* V3LaSr3O10 [No. 123]: ML-PBEsol+SOC intrinsic resistivity at 300 K 41 μΩ cm
* NiMnGe [No. 62]: ML-PBEsol intrinsic resistivity at 300 K 31 μΩ cm
* Zr3Pd2Pt [P21/m]: ML-r²SCAN intrinsic resistivity at 300 K 64 μΩ cm
* TaRhP [Pnma]: ML-r²SCAN intrinsic resistivity at 300 K 123 μΩ cm
* BaPd4Sn2 [I4/mcm]: ML-r²SCAN intrinsic resistivity at 300 K 33 μΩ cm
* V2CrS4 [No. 12]: ML-r²SCAN intrinsic resistivity at 300 K 112 μΩ cm
* Ca2Cu [No. 225]: ML-r²SCAN intrinsic resistivity at 300 K 13 μΩ cm
* Zr5Ge6Te8S4 [No. 164]: ML-r²SCAN intrinsic resistivity at 300 K 92 μΩ cm
* La3Zn [Fd-3m]: ML-r²SCAN intrinsic resistivity at 300 K 157 μΩ cm
* LiMg2Al5 [I4/mmm]: ML-r²SCAN intrinsic resistivity at 300 K 6 μΩ cm
* Pt5Ni6Al3La2 [No. 24]: ML-r²SCAN intrinsic resistivity at 300 K 33 μΩ cm
* Zr5Sb3Ir [P63/mcm]: ML-r²SCAN intrinsic resistivity at 300 K 86 μΩ cm
* Ti5Sc [No. 15]: ML-r²SCAN intrinsic resistivity at 300 K 95 μΩ cm
* GaAuCa [No. 62]: ML-r²SCAN intrinsic resistivity at 300 K 27 μΩ cm
* Al9Mg2Ge7 [No. 164]: ML-r²SCAN intrinsic resistivity at 300 K 44 μΩ cm
* Li3Ga [Fm-3m]: ML-r²SCAN intrinsic resistivity at 300 K 15 μΩ cm
* Sc3BiSb8Pd12 [No. 216]: ML-r²SCAN intrinsic resistivity at 300 K 56 μΩ cm
* GaCo4Fe7 [No. 2]: ML-PBEsol intrinsic resistivity at 300 K 6 μΩ cm
* Al3CrC3 [No. 115]: ML-PBEsol intrinsic resistivity at 300 K 54 μΩ cm
* UNi2 [Cmcm]: ML-r²SCAN intrinsic resistivity at 300 K 65 μΩ cm
* GaNb2N [No. 63]: ML-r²SCAN intrinsic resistivity at 300 K 40 μΩ cm
* ordered Ba0.5Sr1.5Pd [No. 12]: ML-r²SCAN intrinsic resistivity at 300 K 33 μΩ cm
* SnZr3O [No. 63]: ML-r²SCAN intrinsic resistivity at 300 K 55 μΩ cm
* Ba3Sb2P4 [No. 123]: ML-r²SCAN intrinsic resistivity at 300 K 79 μΩ cm
* Zn3NiSi4 [No. 11]: ML-r²SCAN intrinsic resistivity at 300 K 21 μΩ cm
* L12 Pd3V: ML-PBEsol intrinsic resistivity at 300 K 28 μΩ cm
* Hf4MgN5 [No. 12]: ML-r²SCAN intrinsic resistivity at 300 K 26 μΩ cm
* Pu3Pd4As4 [Immm]: ML-r²SCAN intrinsic resistivity at 300 K 128 μΩ cm
* Hf2Mn3Ge [R-3m]: ML-r²SCAN intrinsic resistivity at 300 K 59 μΩ cm
* ZrBi6POsAu2 [No. 166]: ML-r²SCAN intrinsic resistivity at 300 K 70 μΩ cm
* RhAgGe3 [No. 107]: ML-r²SCAN intrinsic resistivity at 300 K 31 μΩ cm
* BaY6N7 [No. 148]: ML-r²SCAN intrinsic resistivity at 300 K 101 μΩ cm